Machine-learning estimates, not calculations

At the ML-HSE06 level, Sb substituting for Si adjacent to Na occupying one Si site in α-quartz SiO2 (remark: shallow levels aren't counted) shows a ε(+1/0) − E_V of 1.22 eV. At the ML-HSE06 level, Si migration by the vacancy mechanism in CdTe [F-43m] (zinc-blende, on Cd's site, paired with a vacancy of Cd, charge -2) shows a migration barrier of 1.83 eV. At the ML-predicted HSE06 level, the Sr-on-Ga substitution directly beside Li occupying one Ga site in wurtzite GaN (remark: shallow levels aren't counted) shows a transition level above valence band (0/-2) of 1.38 eV. At the surrogate r2SCAN level, Cd atom at an interstitial site, q = +2 in θ-Al2O3 shows an activation energy for migration of 0.56 eV. According to ML-estimated HSE06, a complex of P on the O site and interstitial Li in InGaZnO4 [P2/m] (an ordered alloy) has a binding energy at E_F = the valence band's top of -1.45 eV. At the surrogate HSE06 level, a Lu atom occupying a Be site beside Cl substituting for O in wurtzite BeO (remark: shallow levels aren't counted) shows a 0/-2 level relative to the VBM of 8.49 eV. At the ML-predicted hybrid DFT (HSE06) level, Fe on Al's site next to interstitial vanadium (V, which isn't a vacancy) in wurtzite AlN [P63mc] shows an E_bind ((Fe_Al-vanadiumᵢ)[+] from Fe_Al[0] + vanadiumᵢ[+], positive if bound) of 1.43 eV. According to ML-predicted HSE06, the Ca_Hf-Cu_i pair in HfZrO4 [Pc] (an ordered alloy) has a complex binding energy for total charge +2 of 0.38 eV.